Hf$_3$CuZn$_{12}$ [P4/mmm, No. 123]
functional: ML-DFT (r2SCAN)
intraband plasma frequency: 4.75 eV

Ta$_2$MoAu [P4/mmm, No. 123]
functional: ML-DFT (r2SCAN)
intraband plasma frequency: 4.79 eV

AgGeBi$_6$Se [C2/m, No. 12]
functional: ML-DFT (r2SCAN)
intraband plasma frequency: 4.07 eV

Ni$_{12}$PtAu$_3$ [P4/mmm, No. 123]
functional: ML-DFT (r2SCAN)
intraband plasma frequency: 5.37 eV

Hf$_2$FeCu$_2$IrAl$_2$ [P$\bar{4}$m2, No. 115]
functional: ML-DFT (r2SCAN)
intraband plasma frequency: 3.15 eV

SrIn3Si4PdPt2 [I-4m2]
functional: ML-DFT (r2SCAN)
intraband plasma frequency: 4.09 eV

Hf5Ir3B [P63/mcm]
functional: ML-r2SCAN, from the Fermi surface
mean intraband plasma frequency: 2.81 eV

Co$_6$Ge$_4$Pd$_2$Au [R$\bar{3}$m, No. 166]
functional: ML-DFT (r2SCAN)
intraband plasma frequency: 3.55 eV

Fe$_{13}$Ir$_3$ [P4/mmm, No. 123]
functional: ML-DFT (r2SCAN)
intraband plasma frequency: 4.67 eV

Pt$_6$CuSn [P4/mmm, No. 123]
functional: ML-DFT (r2SCAN)
intraband plasma frequency: 4.98 eV

CsBa3Ti2Ge2O12 [P-4m2]
functional: ML-r2SCAN, from the Fermi surface
mean intraband plasma frequency: 1.30 eV

Hf$_3$Ni$_2$Si$_3$ [Cmcm, No. 63]
functional: ML-DFT (r2SCAN)
intraband plasma frequency: 3.18 eV

Fe$_2$Ni$_7$ [P$\bar{3}$1m, No. 162]
functional: ML-r2SCAN, from the Fermi surface
mean intraband plasma frequency: 6.11 eV

La$_3$Au$_2$Si [P$\bar{3}$, No. 147]
functional: ML-DFT (r2SCAN)
intraband plasma frequency: 2.01 eV

PtMn3 [Pm-3m]
functional: ML-DFT (r2SCAN)
intraband plasma frequency: 4.37 eV

SrLa3Pt4Rh4 [P3m1]
functional: ML-DFT (r2SCAN)
intraband plasma frequency: 2.61 eV